Estimates, from a fitted model

Columns: ML-estimated energy gap [eV]; ML-estimated formation energy [eV/atom]; ML-estimated maximum zone-centre phonon frequency [cm⁻¹]; ML-estimated atomic volume Ω [Å³]
Yb₄MgS₇ | 2.08 -2.06 351 22.4
CsBZn₂O₃Cl₂ | 6.34 -2.10 1257 22.4
MgSe0.1O0.9 | 6.10 -2.94 522 10.47
Mn₀.₅Zn₀.₅SiN₂ (Pna2₁, #33) | 3.73 -1.01 948 10.73
EuIn2O4 | 2.22 -2.38 583 13.59
Zn2LaOsO6 (Fm-3m) | 1.41 -2.10 763 12.03
P0.99As0.01 (Cmce) | 0.30 -0.04 482 19.49
Cd12Si17(B4O29)2 | 5.35 -2.62 1264 10.94
Cu₃Ge₂S₂ | 1.32 -0.24 331 16.87
Ca2SmGaTe5 | 1.11 -1.37 232 31.3
HfAgTe2 | 0.57 -0.65 175 26.2
Sr₄Ge₃Br₂O₉ | 4.55 -2.61 856 17.35
KYMo₁.₉W₀.₁S₆ | 1.22 -1.32 461 22.8
Zr0.97S0.2Se1.8 | 1.07 -1.54 294 24.8
Ba4In4SnSe12 | 2.06 -1.32 257 30.3
In₀.₂₃Ga₀.₇₇N | 2.52 -0.56 707 12.29
K0.97Rb0.03YS2 | 4.02 -2.18 282 25.7
Cs2FeTe4 | 0.80 -0.68 255 41.5
Na₂ZrO₃ | 5.58 -2.88 568 12.64
LiHSe | 3.94 -0.73 2381 17.91
Zn₀.₀₂Pt₀.₉₈Se₂ | 0.97 -0.36 230 20.4
NbAgN2 | 1.52 -0.48 753 13.35
Sr₄P₂(S₂O₇)₃ | 6.05 -2.24 1249 14.10
K₆FeTlAs₄ | 0.55 -0.48 274 31.1